- Hf2ZnGa3 [P1], Hf_Ga–Ga_Hf double antisite, charge: 0: ML-r2SCAN ΔE for site exchange of a nearby atom pair 2.32 eV
- a-W0.69B0.22Ge0.09Ox: ML-r2SCAN (remark: a learned potential made the glass) low-frequency dielectric constant 9.1
- NaNbO2F2 [P21], Cl_O: ML-DD-RSH-CAM (remark: further charges may be stable) donor level (+1/0) above E_v 5.09 eV
- (10-10) PaMnV3O11 surface [P63mc], from the bulk band edges: ML-r2SCAN+U ionization energy 7.56 eV
- NpYb4As12 [Im-3]: ML-r2SCAN formation energy from the elements -0.81 eV per atom
- P63/mmc RhTe(10-10) on P-4m2 InGaAs2(001) [zincblende (100)]: ML-r2SCAN+rVV10 with HSE06 band edges (remark: this method failed a lab check) barrier height Φ_Bn 0.29 eV
- Zr2(BO4)(AsO4) [I-4], (103) surface: ML-r2SCAN surface energy σ 1.01 J/m^2
- (10-10) La3Sb2Pb3 surface [P-62m]: ML-RPBE ΔE_HCOO* (RPBE) -2.62 eV
- Bi(0001)/NiGe(210) stack: ML-r2SCAN+rVV10 (remark: this method failed a lab check) interfacial work of separation 0.93 J/m^2
- Mg4Sc4Mn2Se9S3 [C2/m], neutral Vac_Mg, Mg-rich: ML-r2SCAN+rVV10 energy of formation 4.00 eV
- AgCa2F5 [C222]: ML-r2SCAN low-frequency dielectric constant 6.6
- Cu3Sn(100) on a La2Pd2O5(110) substrate: ML-r2SCAN+rVV10 (remark: this method failed a lab check) interfacial work of separation 1.22 J/m^2